Rough figures, taken from calculations and perturbed at random.

Within approximate HSE06 hybrid DFT, the binding energy for ($\mathrm{Ti_{Hf}}$–$\mathrm{V_{O}}$)′ from $\mathrm{Ti_{Hf}}$′ + $\mathrm{V_{O}}^{×}$ (energy cost of separating the pair) for a vacancy on the O sublattice complexed with a Ti-for-Hf substitution in orthorhombic HfO$_2$ (hafnia) (#29) comes to about 0.20 eV.
Approximate r2SCAN meta-GGA predicts the lowest calculated energy vs. the NN pair (charge +2, separation 3.93 Å) for F on O's site next to Sb on Ge's site in rutile GeO2 (P42/mnm) to be about -0.4 eV.
The entry for monolayer In2Se3-oct stacked on monolayer HfS$_3$ (remark: this method failed a lab check: barrier for holes) records the approximate r2SCAN+rVV10 with HSE06 band edges valence band offset (bottom layer relative to the top layer) as 0.63 eV.
[approximate r2SCAN+rVV10] The W$_{sep}$ for I4/mmm Rb2HgO2(001) on I-42d CuPN2(101) is 1.0 J/m2.
[approximate HSE06 hybrid DFT] The E$_{mig}$ for 3D diffusion for B migration by the interstitial mechanism in InP (F-43m, zinc-blende, charge +1) is about 0.4 eV.
Our approximate HSE06 hybrid DFT estimate of the metastable (0/-) level's depth below the conduction band minimum for a Zr-for-Hf substitution complexed with a Ca-for-Hf substitution in baddeleyite-type hafnia (remark: the host may rearrange around Ca_Hf–Zr_Hf(0)) is about 3.8 eV.
Using approximate HSE06 hybrid DFT, we find that the binding energy for neutral defects (energy cost of separating the pair) for substitutional Te complexed with substitutional Al in Si (silicon) is about 2.04 eV.
